Estimates from a network trained on simulations.

ML-r²SCAN+rVV10 run on NbHSeS [Cmc2₁], calculated at 300 K finished: isotopically pure lattice thermal conductivity = 29 W/(m K)